Properties predicted by machine learning.

According to ML-r2SCAN, Pt with La in solid solution (650 K) has a grain-boundary segregation free energy ΔG_seg of -1.39 eV.

According to ML-r2SCAN, Mg in Cu at 600 K has a grain-boundary segregation free energy ΔG_seg of -0.46 eV.

At the ML-r2SCAN level, Co in hcp Co at 900 K shows a grain-boundary segregation free energy ΔG_seg of -0.10 eV.

At the ML-r2SCAN level, Ru with V in solid solution (450 K) shows a grain-boundary segregation free energy ΔG_seg of -0.18 eV.

At the ML-r2SCAN level, Re in Pd at 600 K shows a grain-boundary segregation free energy ΔG_seg of -0.17 eV.

According to ML-r2SCAN, O in W at 750 K has a grain-boundary segregation free energy ΔG_seg of -3.14 eV.

According to ML-r2SCAN, In in Ag at 450 K has a grain-boundary segregation free energy ΔG_seg of -0.14 eV.

At the ML-r2SCAN level, Mo with Cl in solid solution (800 K) shows a grain-boundary segregation free energy ΔG_seg of -2.21 eV.

At the ML-r2SCAN level, Al with Ru in solid solution (800 K) shows a grain-boundary segregation free energy ΔG_seg of -0.47 eV.

At the ML-r2SCAN level, P in Cu at 400 K shows a grain-boundary segregation free energy ΔG_seg of -0.91 eV.

At the ML-r2SCAN level, Au with In in solid solution (800 K) shows a grain-boundary segregation free energy ΔG_seg of -0.24 eV.

At the ML-r2SCAN level, Be in Cu at 850 K shows a grain-boundary segregation free energy ΔG_seg of -0.40 eV.

At the ML-r2SCAN level, La in W at 750 K shows a grain-boundary segregation free energy ΔG_seg of -2.70 eV.

At the ML-r2SCAN level, Mo with Ba in solid solution (850 K) shows a grain-boundary segregation free energy ΔG_seg of -2.50 eV.

According to ML-r2SCAN, Tc in Ru at 450 K has a grain-boundary segregation free energy ΔG_seg of -0.09 eV.

At the ML-r2SCAN level, Ag with Fe in solid solution (400 K) shows a grain-boundary segregation free energy ΔG_seg of -0.09 eV.

According to ML-r2SCAN, Ni with C in solid solution (600 K) has a grain-boundary segregation free energy ΔG_seg of -0.81 eV.

At the ML-r2SCAN level, Rh with Te in solid solution (600 K) shows a grain-boundary segregation free energy ΔG_seg of -0.92 eV.

According to ML-r2SCAN, Cl in Pd at 900 K has a grain-boundary segregation free energy ΔG_seg of -0.80 eV.

At the ML-r2SCAN level, Ag with F in solid solution (900 K) shows a grain-boundary segregation free energy ΔG_seg of -0.58 eV.

According to ML-r2SCAN, Ag with Tl in solid solution (700 K) has a grain-boundary segregation free energy ΔG_seg of -0.24 eV.

At the ML-r2SCAN level, Cu with Te in solid solution (800 K) shows a grain-boundary segregation free energy ΔG_seg of -0.92 eV.

At the ML-r2SCAN level, Co with In in solid solution (650 K) shows a grain-boundary segregation free energy ΔG_seg of -0.68 eV.

According to ML-r2SCAN, W with Al in solid solution (450 K) has a grain-boundary segregation free energy ΔG_seg of -0.58 eV.